Surrogate-model predictions

{"formula": "wurtzite GaN", "case": "nearest-neighbor pair of an extra, interstitial Cu atom and O replacing a N atom", "xc": "surrogate HSE06", "pair binding energy for a Fermi level at the conduction band's bottom [eV]": 1.09}
{"formula": "monoclinic HfO2", "case": "Fe on Hf's site next to Ta on Hf's site", "xc": "ML-estimated HSE06", "binding energy (positive if they attract) (Fe_Hf(-2) + Ta_Hf(-1) → Fe_Hf–Ta_Hf(-3)) [eV]": -0.25}